Rough figures, taken from calculations and perturbed at random

According to approximate HSE06, substitutional Ca on the Hf sublattice paired with Sr in place of one Hf atom in monoclinic HfO2 (P21/c) (remark: the host may rearrange around Ca_Hf–Sr_Hf(-1); the host may rearrange around Ca_Hf(0)) has a binding energy of the pair in charge state -1 of 0.91 eV.